Rough figures, taken from calculations and perturbed at random.

Density functional theory with approximate DFT (r2SCAN) puts the acceptor ionization energy (0/−) for the complex formed by a Be-for-B substitution and a Si-for-As substitution in cubic BAs (F-43m, cubic) at about 0.14 eV.
Note on the complex formed by a Si-for-Al substitution and a Zr-for-Al substitution in sapphire (Al2O3) (remark: some electrons of Si_Al–Zr_Al(-3) may be the host's own): (2−/3−) CTL above the VBM with approximate DFT (r2SCAN) is about 7.1 eV.
The approximate hybrid DFT (HSE06) number for the acceptor ionization energy (0/−) of Ca on Hf's site next to In on Hf's site in monoclinic HfO2 (P21/c) (remark: the host may rearrange around Ca_Hf–In_Hf(0); the host may rearrange around Ca_Hf–In_Hf(-1)) is 1.06 eV.
If you need the (+/−) CTL above the VBM for the complex formed by a Sr-for-Hf substitution and the Li interstitial in baddeleyite-type HfO2 (remark: the host may rearrange around Sr_Hf–Li_i(+1)), approximate DFT (r2SCAN) gives 0.27 eV.
Going by approximate PBE0, the (2+/+) CTL above the VBM for the complex formed by a N-for-O substitution and an O vacancy defect in ZnGaInO4 (P2/m, monoclinic, ordered arrangement of the alloy atoms) should be 1.92 eV.
Applied to the complex formed by an Al-for-Ti substitution and an Y-for-Ti substitution in anatase TiO2 (I41/amd, tetragonal) (remark: the host may rearrange around Al_Ti–Y_Ti(+1); a lower state of Al_Ti–Y_Ti(+1) may be missing), approximate DFT (r2SCAN) gives the (+/0) CTL above the VBM as about 0.1 eV.
The approximate hybrid DFT (HSE06) data give the (+/0) CTL above the VBM for O vacancy in monoclinic HfO2 (P21/c) as 3.8 eV.
Method: approximate DFT (r2SCAN); property: (3−/5−) CTL above the VBM; structure: the complex formed by an As-for-Si substitution and a Si vacancy defect in alpha-quartz SiO2 (remark: As_Si–v_Si(-3) may not be converged; As_Si–v_Si(-5) can rearrange into a lower defect; the host may rearrange around As_Si–v_Si(-5); As_Si–v_Si(-5) may not be converged); value: about 5.85 eV.
Approximate hybrid DFT (HSE06) (+/−) CTL above the VBM for Y on Ge's site next to a vacancy of O in alpha-quartz GeO2 (P3121) (remark: the host may rearrange around Y_Ge–v_O(-1)): about 3.25 eV.
The table lists the approximate hybrid DFT (HSE06) (−/2−) CTL above the VBM for the complex formed by a P-for-Si substitution and a Si vacancy defect in 4H-SiC (remark: P_Si–v_Si can rearrange into a lower defect) as 2.6 eV.
If approximate hybrid DFT (HSE06) is used for the complex formed by a Sc-for-Ga substitution and a Zn-for-Ga substitution in hexagonal GaN, the resulting acceptor ionization energy (0/−) is about 0.5 eV.
According to approximate hybrid DFT (HSE06), the (6+/5+) CTL above the VBM for the complex formed by a N-for-O substitution and the Cu interstitial in monoclinic HfO2 (remark: the host may rearrange around N_O–Cu_i(+6); N_O–Cu_i(+6) may not be converged; N_O–Cu_i(+5) may not be converged) equals 0.6 eV.
Our approximate hybrid DFT (HSE06) estimate of the (+/0) CTL above the VBM for Mg on Sc's site next to a vacancy of Sc in cubic Sc2O3 (Ia-3) (remark: Mg_Sc–v_Sc(+1) can rearrange into a lower defect; the host may rearrange around Mg_Sc–v_Sc(+1)) is 0.9 eV.
The approximate DFT (r2SCAN) value of the (0/2−) CTL above the VBM for Be on Al's site next to Si on Al's site in wurtzite AlN (P63mc) (remark: at or just beyond a band edge in HSE06) is 5.41 eV.
In the approximate DFT (r2SCAN) description of the complex formed by a N-for-O substitution and the H interstitial in β-Ga2O3, the (3+/2+) CTL above the VBM is about 0.17 eV.
